Values estimated by a neural network for materials that may not exist.

[ML-HSE06 + SOC] In0.4375Ga0.5625As0.4375Sb0.5625/GaAs0.6875Sb0.3125 on GaSb(001) (remark: this method failed a lab check): hole barrier from the first layer into the second = -0.08 eV
[ML-HSE06 + SOC] InAs/In0.125Al0.875As on In0.125Ga0.875As(001) (remark: this method failed a lab check): hole barrier from the first layer into the second = 0.75 eV
[ML-HSE06 + SOC] CdS0.0625Se0.3125Te0.625/Zn0.125Cd0.125Mg0.75Te on MgTe(001) (remark: this method failed a lab check): hole barrier from the first layer into the second = 0.35 eV
[ML-HSE06 + SOC] interface of Hg0.4375Mg0.5625S0.5Se0.5 with GaPSb (87.5% Sb), (001) orientation, at the in-plane lattice constant of AlP0.1875Sb0.8125 (remark: this method failed a lab check): hole barrier from the first layer into the second = -1.57 eV
[ML-HSE06 + SOC] Cd0.1875Mg0.8125Te/Hg0.5625Cd0.4375Te on CdTe(001) (remark: this method failed a lab check): hole barrier from the first layer into the second = -0.79 eV
[ML-HSE06 + SOC] interface of InP with In0.5625Al0.4375As0.3125Sb0.6875, (001) orientation, at the in-plane lattice constant of GaSb (remark: this method failed a lab check): hole barrier from the first layer into the second = -0.61 eV
[ML-HSE06 + SOC] interface of In0.125Al0.6875Ga0.1875N with AlGaN (25% Al), (0001) orientation, at the in-plane lattice constant of Al0.35Ga0.65N (remark: this method failed a lab check): hole barrier from the first layer into the second = -0.14 eV
[ML-HSE06 + SOC] interface of InP with InGaAs (31.25% In), (001) orientation, at the in-plane lattice constant of GaAs (remark: this method failed a lab check): hole barrier from the first layer into the second = -0.42 eV
[ML-HSE06 + SOC] interface of InAlP (31.25% In) with InAlAs (6.25% In), (001) orientation, at the in-plane lattice constant of GaAs (remark: this method failed a lab check): hole barrier from the first layer into the second = -0.33 eV
[ML-HSE06 + SOC] interface of InAlP (50% In) with AlAsP (25% P), (001) orientation, at the in-plane lattice constant of GaP (remark: this method failed a lab check): hole barrier from the first layer into the second = -0.10 eV
[ML-HSE06 + SOC] In0.25Ga0.75As/GaAs0.5625P0.4375 on InP(001) (remark: this method failed a lab check): hole barrier from the first layer into the second = 0.00 eV
[ML-HSE06 + SOC] In0.4375Al0.1875Ga0.375As/In0.4375Ga0.5625As0.8125P0.1875 on GaAs(001) (remark: this method failed a lab check): hole barrier from the first layer into the second = -0.01 eV
[ML-HSE06 + SOC] interface of GaAsSb (6.25% Sb) with Hg0.25Zn0.375Mg0.375S0.4375Se0.5625, (001) orientation, at the in-plane lattice constant of Ge (remark: this method failed a lab check): hole barrier from the first layer into the second = 1.22 eV
[ML-HSE06 + SOC] interface of InGaP (50% In) with InP, (001) orientation, at the in-plane lattice constant of InP (remark: this method failed a lab check): hole barrier from the first layer into the second = 0.19 eV
[ML-HSE06 + SOC] interface of GaAs with Si0.6875Ge0.1875Sn0.125, (001) orientation, at the in-plane lattice constant of Si0.25Ge0.75 (remark: this method failed a lab check): hole barrier from the first layer into the second = -0.16 eV
[ML-HSE06 + SOC] interface of SiGe (81.25% Ge) with SiGe (37.5% Ge), (110) orientation, at the in-plane lattice constant of Si (remark: this method failed a lab check): hole barrier from the first layer into the second = 0.47 eV
[ML-HSE06 + SOC] interface of ZnCdSe (62.5% Zn) with InGaSb (43.75% In), (001) orientation, at the in-plane lattice constant of GaSb (remark: this method failed a lab check): hole barrier from the first layer into the second = -1.41 eV
[ML-HSE06 + SOC] Ge/Si0.78125Ge0.125Sn0.09375 on Ge(110) (remark: this method failed a lab check): hole barrier from the first layer into the second = 0.39 eV
[ML-HSE06 + SOC] interface of GaAsSb (37.5% Sb) with InGaAs (6.25% In), (110) orientation, at the in-plane lattice constant of GaAs (remark: this method failed a lab check): hole barrier from the first layer into the second = 0.53 eV
[ML-HSE06 + SOC] interface of GaAs with In0.25Al0.125Ga0.625As, (001) orientation, at the in-plane lattice constant of AlP (remark: this method failed a lab check): hole barrier from the first layer into the second = -0.03 eV
[ML-HSE06 + SOC] CdS0.875Te0.125/GaAs on GaAs(001) (remark: this method failed a lab check): hole barrier from the first layer into the second = -0.81 eV
[ML-HSE06 + SOC] CdTe/Zn0.0625Cd0.8125Mg0.125Te on CdSe0.0625Te0.9375(001) (remark: this method failed a lab check): hole barrier from the first layer into the second = 0.08 eV
[ML-HSE06 + SOC] interface of Al0.25Ga0.75As0.9375P0.0625 with InAlP (68.75% In), (001) orientation, at the in-plane lattice constant of AlAs0.9375Sb0.0625 (remark: this method failed a lab check): hole barrier from the first layer into the second = 0.47 eV
[ML-HSE06 + SOC] interface of AlAsSb (25% Sb) with InAsP (56.25% P), (001) orientation, at the in-plane lattice constant of InP (remark: this method failed a lab check): hole barrier from the first layer into the second = 0.02 eV